Estimates from a network trained on simulations for known or invented materials (not calculations):

Within ML-r2SCAN, Y6WO12 (R-3) (at 300 K) is found to have an isotopically pure lattice thermal conductivity of 4.7 W/(m K).
monoclinic As6Cu6Na (C2/m) was studied in ML-r2SCAN, where its plasma frequency equals 3.66 eV.
Within ML-r2SCAN, tetragonal Ca2CuFeMnRh (P4/nmm) is found to have an estimated band gap of 0.00 eV.
Within ML-r2SCAN, monoclinic NiPdV (C2/m) is found to have a mean linear thermal expansion at 300 K of 10.9 ppm/K.
Within ML-r2SCAN+rVV10, orthorhombic BrCN3Nd2 (201) (Cmmm) (remark: 4f levels left out) is found to have an ionization energy of 4.24 eV.
Within ML-r2SCAN, orthorhombic Mg2N3Nb (Cmc2_1) is found to have an electronic permittivity by r2SCAN of 5.14.
Within ML-HSE06, monoclinic CaHfLa2O6 (P2_1/c) is found to have an electronic permittivity of 4.01.
Within ML-r2SCAN, largely disordered Hf3Rh on amorphous ZrO2 with 2 O/nm² between them (remark: a learned potential made the glass) is found to have a unrelaxed work of separation of 4.57 J/m².
Within an ML model of a learned potential, amorphous Sb19Ge17Si64 is found to have a density of 4.32 g/cm³.
Within ML-DD-RSH-CAM, Si on S's site in Cu2AlBS4 (I-4) (remark: further charges may be stable) is found to have a transition level above valence band (0/-1) of 1.98 eV.
orthorhombic Br3C2Gd4 (Pnma) was studied in ML-r2SCAN, where its shear modulus equals 26.3 GPa.
Within ML-r2SCAN+rVV10, the (110) surface of Cs10K3Rb2In5Sb10 (P-1) is found to have a surface energy of 0.29 J/m2.